Crystal & Space group & Method & Result \\
\hline
MnCu4Au intermetallic & Cmmm, No. 65 & ML-r2SCAN & optical dielectric constant (imaginary part, 633 nm) 15.2 \\
K4Ge4TaNb3O20 & P21 & ML-r²SCAN shifted to the HSE06 gap & optical absorption coefficient for vertical transitions at a wavelength of 589 nm 0.0 per μm \\
sodium thallium mercury fluoride (Na2TlHgF8) & Pmmm, No. 47 & ML-r2SCAN & density 5.77 g/cc \\
Ga6H10Ag2I2P2S2 & P-1, No. 2 & ML-r²SCAN+SOC & spin-splitting strength α in the conduction band 0.0000 eV Å \\